La3Ga8 (space group Immm)
functional: ML-DFT (r2SCAN)
imaginary part of the dielectric constant due to interband transitions at 2 eV: 22.3